Sn23Rh36Sc [R3] was studied in ML-r2SCAN, where its plasma frequency equals 1.79 eV.

Within ML-r2SCAN, Pt3Ni2Y [P6/mmm] is found to have a plasma frequency of 4.55 eV.